We used a machine-learned model to estimate what the named method would give for every value below; these are not calculations or measurements. Some random noise has been added.

The best-site segregation energy that surrogate r2SCAN assigns to Te occupying one Ge site at the junction of Li and Ge(110) (remark: an idealized interface) is -1.97 eV.
With exchange and correlation described by surrogate r2SCAN, the segregation energy (best interface site versus semiconductor bulk, negative values favour pile-up) for the amorphous Ta0.6Si0.4O2.3/Si(001) heterointerface hosting a single Cr interstitial (remark: an idealized interface; a learned potential made the glass) is 0.6 eV.
The bulk-to-interface transfer energy (dopant energy at the best interface site minus that in the semiconductor) obtained with surrogate r2SCAN for an extra Ti atom between lattice sites at the ScNiSi/Si(111) interface (remark: an idealized interface) is about -0.08 eV.
Method: surrogate r2SCAN; property: interfacial segregation energy; structure: the CoSi (FeSi type)/SiGe(001) interface with a single Co interstitial (remark: an idealized interface); value: -2.8 eV.
For reference, the surrogate r2SCAN bulk-to-interface segregation energy for the Pd2Ge (Fe2P type)/Si(111) interface with the Ta_i defect (remark: an idealized interface) is -1.80 eV.
Using surrogate r2SCAN, we find that the dopant segregation energy (best interface site relative to the semiconductor interior, negative if the interface is preferred) for the Nb6C5/Si(111) interface with one F atom in an interstitial position (remark: an idealized interface) is -1.2 eV.
If surrogate r2SCAN is used for N at an interstitial site at the plane of contact between V and Ge(001) (remark: an idealized interface), the resulting segregation energy is -3.2 eV.
For the energy of segregation (dopant at the optimal interface site minus dopant in the semiconductor) of P on the Si sublattice placed at the amorphous Sc2O3-on-Si3Ge(001) interface (remark: an idealized interface; a learned potential made the glass), surrogate r2SCAN yields about -0.8 eV.
